Surrogate-model predictions

Formula	Symmetry	Case	Theory	Remark	Result
C5H7Br2ClN2O	P21/c	-	ML-r²SCAN+rVV10	-	bulk modulus 15 GPa
amorphous Sn0.55Al0.26Ga0.19O1.78	-	-	ML-r²SCAN	a learned potential made the glass	static relative permittivity 13
AlTiV2O6	R3	-	ML-r²SCAN+U	-	effective mass of a hole (m*_h) 9 m0
interface between SnSi3 and a-Al2O3	-	-	ML-r²SCAN	a learned potential made the glass; this method failed a lab check	effective workfunction Φ_eff 4.1 eV
Pbca ZnAs(001) on P63/mcm Hf5Ge3(0001)	-	-	ML-r²SCAN+rVV10	this method failed a lab check	interface separation energy 2.8 J/m^2
rubidium vanadium selenide Rb2VSe3	Fmmm	(111) face	ML-r²SCAN+rVV10	-	ionisation energy 3.9 eV
HfTi2N2O3(100) slab	P21/m	-	ML-r²SCAN	-	ionisation energy 6.3 eV
cubic perovskite BaMnO3	-	-	ML-r²SCAN+U and HSE06	-	static relative permittivity 74
AgGa5S8	P-42m	-	ML-r²SCAN	-	electron effective mass m* 0.27 m0
In0.625Al0.375As0.4375P0.5625/Zn0.375Cd0.25Mg0.375S0.125Se0.875 heterostructure (substrate: HgTe(110))	-	-	ML-HSE06 + SOC	this method failed a lab check	conduction band offset (Zn0.375Cd0.25Mg0.375S0.125Se0.875 relative to In0.625Al0.375As0.4375P0.5625) 0.2 eV
interface between Ta3Hf and a-ZrO2, with 4.5 O/nm² at the interface	-	-	ML-r²SCAN	a learned potential made the glass; this method failed a lab check	effective workfunction Φ_eff 3.8 eV
ErH2/CdZnTe2(001) stack	-	-	ML-r²SCAN	-	energy per unit interface area -0.2 J/m^2